Machine-learning estimates, not calculations

Ho(10$\bar{1}$1) with a LaZn(110) overlayer by surrogate r2SCAN+rVV10 -> work of separation 2.07 J/m²
SrCl$_{2}$(111) with a Cs(110) overlayer by surrogate r2SCAN+rVV10 (remark: this method failed a lab check: work of separation) -> work of separation 0.2 J/m²
P6/mmm YGa2(10-11) on Pmc21 InGaN2(010) [wurtzite (10-10)] by surrogate r2SCAN+rVV10 (remark: this method failed a lab check: work of separation) -> work of separation 2.04 J/m²
RbH(100) with a BiOBr(001) overlayer by surrogate r2SCAN+rVV10 -> work of separation 0.23 J/m²
Pt(111) deposited on CoSi$_{2}$(110) by surrogate r2SCAN+rVV10 (remark: this method has passed no lab check, and failed one on pairs that react) -> work of separation 4.44 J/m²
Fm-3m Ir(100) on P42/mnm GeO2(101) by surrogate r2SCAN+rVV10 (remark: this method failed a lab check: work of separation) -> work of separation 2.28 J/m²
cubic CdS(100) with a KSmS$_{2}$(10$\bar{1}$4) overlayer by surrogate r2SCAN+rVV10 -> work of separation 0.75 J/m²
Pnma NiSi(011) on P213 PtAl(100) by surrogate r2SCAN+rVV10 -> work of separation 2.58 J/m²